Compound & System & Method & Remark & Result \\
\hline
fcc Al & Sc in dilute solid solution & ML-r2SCAN & - & enthalpy of solution from the pure element -1.22 eV \\
melt-quenched amorphous Se-P-Sb (15 at.% P and 5 at.% Sb, balance Se) & - & ML-r2SCAN+rVV10 & a learned potential made the glass & mass per unit volume 4.12 g/cm^3 \\